{"formula": "crystalline TaAlC2/amorphous HfSiO4 gate stack", "xc": "ML-r2SCAN", "remark": "a learned potential made the glass; this method failed a lab check", "effective gate work function φm,eff [eV]": 4.57}
{"formula": "Ag3Ni/amorphous ZrO2 gate stack", "xc": "ML-r2SCAN", "remark": "a learned potential made the glass; this method failed a lab check", "effective gate work function φm,eff [eV]": 4.09}
{"formula": "largely disordered La3Cr/amorphous ZrO2 gate stack", "xc": "ML-r2SCAN", "remark": "a learned potential made the glass; this method failed a lab check", "effective gate work function φm,eff [eV]": 3.53}
{"formula": "crystalline Pd3Zr/amorphous ZrO2 gate stack", "xc": "ML-r2SCAN", "remark": "a learned potential made the glass; this method failed a lab check", "effective gate work function φm,eff [eV]": 4.03}
{"formula": "Mo3Al/amorphous HfO2 gate stack", "xc": "ML-r2SCAN", "remark": "a learned potential made the glass; this method failed a lab check", "effective gate work function φm,eff [eV]": 3.76}
{"formula": "BiSc/amorphous HfO2 gate stack", "xc": "ML-r2SCAN", "remark": "a learned potential made the glass; this method failed a lab check", "effective gate work function φm,eff [eV]": 3.40}
{"formula": "Ni3Au/amorphous HfSiO4 gate stack", "xc": "ML-r2SCAN", "remark": "a learned potential made the glass; this method failed a lab check", "effective gate work function φm,eff [eV]": 4.68}
{"formula": "crystalline Rh3Ru/amorphous ZrO2 gate stack", "xc": "ML-r2SCAN", "remark": "a learned potential made the glass; this method failed a lab check", "effective gate work function φm,eff [eV]": 4.78}
{"formula": "crystalline V3Pb/amorphous Al2O3 gate stack", "xc": "ML-r2SCAN", "remark": "a learned potential made the glass; this method failed a lab check", "effective gate work function φm,eff [eV]": 3.95}
{"formula": "Ba3Pd/amorphous ZrO2 gate stack, with 4.5 O/nm² at the interface", "xc": "ML-r2SCAN", "remark": "a learned potential made the glass; this method failed a lab check", "effective gate work function φm,eff [eV]": 3.49}
{"formula": "crystalline WC/amorphous SiO2 gate stack", "xc": "ML-r2SCAN", "remark": "a learned potential made the glass; this method failed a lab check", "effective gate work function φm,eff [eV]": 4.24}
{"formula": "In3Zr/amorphous Al2O3 gate stack, with 4.5 O/nm² at the interface", "xc": "ML-r2SCAN", "remark": "a learned potential made the glass; this method failed a lab check", "effective gate work function φm,eff [eV]": 4.54}